Values estimated by a neural network for materials that may not exist

We ran ML-r2SCAN and r2SCAN+rVV10 on KLaS2 (space group R-3m) and found that its static ε<sub>r</sub> is 11.6.
We ran ML-r2SCAN meta-GGA on Mg<sub>4</sub>PaRe<sub>3</sub>O<sub>12</sub> (space group R-3m) and found that its m<sub>h</sub>* is 3.3 m₀.
When HfCoCu<sub>2</sub> (space group P4/mmm) is calculated with ML-r2SCAN meta-GGA, the plasma energy ħω_p is 3.69 eV.
We ran ML-r2SCAN+rVV10 on the BaAu<sub>2</sub>Ge<sub>2</sub> (110) surface (space group P2<sub>1</sub>/m) and found that its vacuum work function is 3.48 eV.
When Ta<sub>0.59</sub>Si<sub>0.41</sub>O<sub>2.29</sub> glass is calculated with ML-r2SCAN meta-GGA (remark: a learned potential made the glass), the predicted bandgap with tail states is 3.89 eV.
When S<sub>0.43</sub>Si<sub>0.23</sub>Ge<sub>0.18</sub>Te<sub>0.16</sub> glass is calculated with ML-r2SCAN with HSE06's shift (remark: a learned potential made the glass; this method failed a lab check), the predicted Tauc gap energy E<sub>T</sub> is 1.43 eV.
We ran ML-r2SCAN meta-GGA on the β-Ga<sub>2</sub>O<sub>3</sub>(100)–ErPt<sub>2</sub> interface and found that its interface energy per unit area is -1.65 J/m2.
We ran ML-r2SCAN meta-GGA on Bi<sub>2</sub>PtO<sub>5</sub> (space group P2<sub>1</sub>/m) (at 300 kelvin) and found that its κ<sub>L</sub> (isotopically pure) is 3.2 W/(m·K).
When the neutral point defect V<sub>O</sub> in Cu<sub>3</sub>Ta<sub>2</sub>O<sub>8</sub> (space group P-1) (oxygen-rich environment) is calculated with ML-r2SCAN meta-GGA, the formation energy E<sub>f</sub> is 3.03 eV.
When Mg4B6O13 (space group P-4n2) is calculated with ML-r2SCAN meta-GGA, the m<sub>h</sub>* is 7.9 m₀.
We ran ML-r2SCAN meta-GGA on CrSnSeF<sub>2</sub> (space group P4/mmm) (remark: without LO-TO splitting) and found that its highest phonon wavenumber at q = 0 (without LO–TO splitting) is 347 cm-1.
We ran ML-DD-RSH-CAM on the point defect V<sub>N</sub> in BaSi<sub>7</sub>N<sub>10</sub> (space group Pc) (remark: further charges may be stable) and found that its transition level ε(0/−) measured from the VBM is 4.27 eV.
When the Rb<sub>6</sub>TlGaSb<sub>4</sub> (010) surface (space group P-1) is calculated with ML-r2SCAN meta-GGA, the surface energy σ is 0.18 J/m2.
We ran ML-r2SCAN+rVV10 on the AsS<sub>2</sub> (11-2) surface (space group C2/m) (from the bulk band edges) and found that its IP is 5.43 eV.
We ran ML-r2SCAN+rVV10 on AgZn2AlTe4 (space group I-42m) and found that its directionally averaged lattice thermal conductivity κ<sub>l</sub> at 300 K for a monoisotopic composition (Peierls–Boltzmann equation, r2SCAN) is 4.3 W/(m·K).
When PdCoSb (space group F-43m) is calculated with ML-DFT (PBEsol), the resistivity ρ at 300 K is 19.8 μΩ·cm.